# Neural-network predictions for known or invented materials

When Ca2PbF6 (space group P-3m1) is calculated with ML-r2SCAN meta-GGA, the average electron effective mass is 0.99 mₑ.